Surrogate-model predictions

Within ML-estimated r2SCAN+rVV10, NiSi(011)/PbTi3O7(001) (remark: this method failed a lab check: work of separation) is found to have an interfacial work of separation of 1.42 J/m^2. Ti8C5(0001)/LuRh2(111) was studied in ML-estimated r2SCAN+rVV10, where its interfacial work of separation equals 5.35 J/m^2. Pm-3m NdZn(111) on P63/mmc Ti3SiC2(0001) was studied in ML-estimated r2SCAN+rVV10, where its interfacial work of separation equals 3.54 J/m^2. Within ML-estimated r2SCAN+rVV10, RbF(100)/cubic LaAlO3(110) is found to have an interfacial work of separation of 0.54 J/m^2. Within ML-estimated r2SCAN+rVV10, NbAu2(11-20)/Co2MnGa(100) is found to have an interfacial work of separation of 4.07 J/m^2. Within ML-estimated r2SCAN+rVV10, Fm-3m SrO(100) on I41/a CaWO4(001) is found to have an interfacial work of separation of 0.71 J/m^2. the Pb(001)/Hf-terminated SrHfO3(101) interface was studied in ML-estimated r2SCAN+rVV10 (remark: this method failed a lab check: a work of adhesion's change between two substrates), where its interfacial work of separation equals 0.66 J/m^2. TiSe(10-10)/PrCd(100) was studied in ML-estimated r2SCAN+rVV10, where its interfacial work of separation equals 1.69 J/m^2. Within ML-estimated r2SCAN+rVV10, WB(001)/PaIr3(100) is found to have an interfacial work of separation of 5 J/m^2. WP2(010)/As2Te3(100) was studied in ML-estimated r2SCAN+rVV10 (remark: this method failed a lab check: work of separation), where its interfacial work of separation equals 0.45 J/m^2. Within ML-estimated r2SCAN+rVV10, hexagonal NbN(10-10)/TiO2(110) [P42/mnm] (remark: this method failed a lab check: work of separation) is found to have an interfacial work of separation of 0.83 J/m^2. Within ML-estimated r2SCAN+rVV10, MoP2(010)/rhombohedral GeTe(11-20) (remark: this method failed a lab check: work of separation) is found to have an interfacial work of separation of 0.67 J/m^2. CoB(110)/CaZrO3(010) was studied in ML-estimated r2SCAN+rVV10 (remark: this method failed a lab check: work of separation), where its interfacial work of separation equals 2.18 J/m^2. Bi4Se3(0001)/CrO2(101) was studied in ML-estimated r2SCAN+rVV10, where its interfacial work of separation equals 0.65 J/m^2. Cs2GeF6(110)/RbLuSe2(10-14) was studied in ML-estimated r2SCAN+rVV10, where its interfacial work of separation equals 0.3 J/m^2. Within ML-estimated r2SCAN+rVV10, SrTl(110)/MoN(11-20) is found to have an interfacial work of separation of 2.03 J/m^2. Within ML-estimated r2SCAN+rVV10, Zn2SnO4(100) [spinel (110)]/SiC(110) [F-43m] is found to have an interfacial work of separation of 2.92 J/m^2. NdGa2(10-11)/Sn(110) was studied in ML-estimated r2SCAN+rVV10, where its interfacial work of separation equals 1.62 J/m^2. Nb(110)/Hf5Al3N(0001) was studied in ML-estimated r2SCAN+rVV10, where its interfacial work of separation equals 4.04 J/m^2. NdSb(100)/Pb(111) was studied in ML-estimated r2SCAN+rVV10, where its interfacial work of separation equals 0.78 J/m^2. Im-3m Mo(110) on R-3m Sb(01-15) was studied in ML-estimated r2SCAN+rVV10, where its interfacial work of separation equals 2.47 J/m^2. Ho(0001)/Ta2C(0001) was studied in ML-estimated r2SCAN+rVV10, where its interfacial work of separation equals 3.57 J/m^2. NbTe4(100)/TiSi2(001) [Cmcm] was studied in ML-estimated r2SCAN+rVV10, where its interfacial work of separation equals 0.8 J/m^2. ZrGe2(010)/Ti3InN(100) was studied in ML-estimated r2SCAN+rVV10, where its interfacial work of separation equals 3.32 J/m^2.